Machine-learning estimates, not calculations

Within ML-HSE06, B on Si's site next to Ga on Si's site in sinoite (Si2N2O) is found to have a binding energy (positive if they attract) (B_Si(+1) + Ga_Si(0) → B_Si–Ga_Si(+1)) of 0.81 eV.
A single Sc atom replacing Si and Fe substituting for Zr side by side in ZrSiO4 (space group I41/amd) was studied in ML-HSE06 (remark: shallow levels aren't counted), where its E(-2/-3) − E_VBM equals 4.85 eV.
Al occupying one Ge site directly beside the F_Si substitutional defect in zinc-blende SiGe (space group F-43m) (an ordered alloy) was studied in ML-estimated HSE06, where its pair binding energy at total charge +1 equals 1.66 eV.
Within estimated r2SCAN, the +1 state of Ni on interstitial sites in HfO2 (polar orthorhombic) is found to have a migration barrier of 1.7 eV.